Approximate values: calculated results with some random noise added.

In the case of a nearest-neighbor Zr(Al)–V(N) pair in wurtzite AlN, the transition level above valence band (0/-1) from approximate PBE0 is about 5.07 eV.
If approximate PBE0 is used for a nearest-neighbor C(O)–Y(Zr) pair in monoclinic ZrO2, the resulting binding energy (positive if they attract) (C_O(0) + Y_Zr(-1) → C_O–Y_Zr(-1)) is about 0.14 eV.
For reference, the approximate HSE06+SOC hole barrier from the first layer into the second for the In0.125Al0.875P–In0.6875Ga0.3125P heterointerface on GaAs0.9375Sb0.0625(001) is -0.44 eV.
When a nearest-neighbor Sr(Zr)–F(i) pair in monoclinic ZrO2 (remark: Sr_Zr–F_i can rearrange into a lower defect; F_i can rearrange into a lower defect) is treated with approximate HSE06, the binding energy (positive if they attract) (Fermi level at the conduction band's bottom) is 0.7 eV.
Next is Ca migration by the vacancy mechanism in CdTe (F-43m, zinc-blende, on Cd's site, paired with a vacancy of Cd, charge -2), where approximate HSE06 puts the top of the highest hop in which the guest moves at about 0.1 eV.
For the energy relative to the main interface site (in place of Ge, in the second atomic layer of Si0.25Ge0.75) of phosphorus replacing germanium or silicon at the interface between the Ge layer and the Si0.25Ge0.75(001) substrate (areal density 1.59 × 10¹⁴ cm⁻²) (remark: the alloy is an ordered stand-in), approximate r²SCAN yields about 0.01 eV.
Within approximate r²SCAN, the energy relative to the main interface site (in place of Ge, in the interior of Si0.5Ge0.5) for Ga_Ge or Ga_Si at the Si0.5Ge0.5/Si(110) interface (areal density 1.19 × 10¹⁴ cm⁻²) (remark: the alloy is an ordered stand-in) comes to 0.01 eV.
Applied to a TaO2 (110)/InGaN2 (110) [wurtzite (10-10)] junction (remark: this method failed a lab check: work of separation), approximate r²SCAN+rVV10 gives the work of separation as about 2.43 J/m².
Within the approximate dielectric-dependent hybrid+SOC approximation, the electron barrier from the first layer into the second for SrSn0.25Ti0.75O3/La0.5Bi0.5ScO3 on La0.5Bi0.5ScO3(001) (remark: this method failed a lab check: barrier for electrons) takes the value 0.7 eV.
Our approximate HSE06 estimate of the binding energy (positive if they attract) (Fermi level at mid-gap) for a nearest-neighbor Hf(In)–H(i) pair in indium gallium zinc oxide InGaZnO4 (P2/m, No. 10, ordered alloy) is about -0.18 eV.
Our approximate r²SCAN estimate of the segregation energy (from the interior of In0.5Ga0.5As) for Bi replacing As at the interface between In0.5Al0.5As and the In0.5Ga0.5As(001) substrate (areal density 1.44 × 10¹⁴ cm⁻²) is 0.01 eV.
[approximate r²SCAN] The upper bound on the migration barrier (in all three dimensions) for B hopping between interstitial positions in tungsten sulfide WS2 (P63/mmc, No. 194, bulk 2H, q=-1) is 1.94 eV.
The predicted work of separation for a Sr3P2O8 (0001)/Li3Sb (111) junction, using approximate r²SCAN+rVV10, is 0.83 J/m².
